Calculated results with some random noise added

approximate HSE predicts that interstitial In diffusion in 4H-carborundum (P63mc, No. 186) (charge state +1) has a migration barrier in the (0 0 1) plane of 3.92 eV.

approximate HSE gives interstitial vanadium diffusion in fluorite-type calcium difluoride (Fm-3m, No. 225) (charge state +2, unpaired electrons: 3) (remark: r2SCAN's barrier changed by -0.35 eV from the smaller supercell to the larger, so it may not be converged in the cell's size) a barrier to long-range migration in three dimensions of 2.57 eV.

approximate r²SCAN predicts that Al-vacancy-assisted migration of Al-site Zr in aluminium nitride (charge state -2) has a barrier to long-range migration in three dimensions of 3.22 eV.

approximate r²SCAN predicts that interstitial Pd diffusion in zinc-blende ZnS (F-43m, No. 216) (charge state 0) has a barrier to long-range migration in three dimensions of 0.61 eV.

approximate HSE predicts that C-vacancy-assisted migration of C-site Ga in diamond-cubic carbon (Fd-3m, No. 227) (charge state -2, unpaired electrons: 1) (remark: r2SCAN's barrier changed by -0.39 eV from the smaller supercell to the larger, so it may not be converged in the cell's size) has a barrier to long-range migration in three dimensions of 7.84 eV.

approximate r²SCAN gives N-vacancy-assisted migration of N-site S in WC-type tantalum(III) nitride (P-6m2, No. 187) a migration barrier in the (0 0 1) plane of 4.89 eV.

approximate r²SCAN predicts that O-vacancy-assisted migration of O-site C in bixbyite scandium sesquioxide (Ia-3, No. 206) (charge state 0) has a barrier to long-range migration in three dimensions of 2.49 eV.

approximate HSE gives interstitial Ge diffusion in orthorhombic yttrium(III) fluoride (Pnma, No. 62) (charge state +4) a migration energy along [0 1 0] of 2.12 eV.

approximate HSE gives interstitial Be diffusion in gallium monophosphide (charge state +2) a barrier to long-range migration in three dimensions of 0.74 eV.

approximate r²SCAN gives Ta-vacancy-assisted migration of Ta-site Mo in rock-salt tantalum(IV) carbide (Fm-3m, No. 225) (remark: The lowest form has the vacancy as far from the guest as the definition allows, so they may repel, and be kept together only by the definition) a barrier to long-range migration in three dimensions of 4.68 eV.

approximate HSE predicts that Ag migration by the interstitial mechanism in LaAlO3 (R-3c) (rhombohedral, charge +1) has a barrier to long-range migration in three dimensions of 1.54 eV.

approximate HSE predicts that interstitial H diffusion in germanium (charge state +1) has a barrier to long-range migration in three dimensions of 1.04 eV.

approximate HSE gives interstitial Zr diffusion in garnet Y3Al5O12 (Ia-3d, No. 230) (charge state +2) (remark: At the highest saddle the closed shell isn't the lowest electronic state; If the spin changes on the way, to 2 unpaired electrons, the barrier in r2SCAN could be as low as 1.94 eV; If the spin changes on the way, to 2 unpaired electrons, the barrier in HSE06 could be as low as 2.12 eV) a barrier to long-range migration in three dimensions of 2.22 eV.